amorphous Mg51Te43Mo6 oxide by ML-r2SCAN with HSE06's shift (remark: a learned potential made the glass; this method failed a lab check) -> estimated E<sub>g</sub> (Tauc) 3.84 eV
amorphous aluminum barium titanium calcium oxynitride (Al<sub>0.65</sub>Ba<sub>0.17</sub>Ti<sub>0.12</sub>Ca<sub>0.06</sub>O<sub>0.896</sub>N<sub>0.366</sub>) by ML-r2SCAN with HSE06's shift (remark: a learned potential made the glass; this method failed a lab check) -> estimated E<sub>g</sub> (Tauc) 3.89 eV
amorphous Te<sub>0.38</sub>As<sub>0.25</sub>Zr<sub>0.24</sub>Si<sub>0.13</sub> by ML-r2SCAN with HSE06's shift (remark: a learned potential made the glass; this method failed a lab check) -> estimated E<sub>g</sub> (Tauc) 1.22 eV
amorphous indium-antimony (80 at.% In and 20 at.% Sb) by ML-r2SCAN with HSE06's shift (remark: a learned potential made the glass; this method failed a lab check) -> estimated E<sub>g</sub> (Tauc) 0.66 eV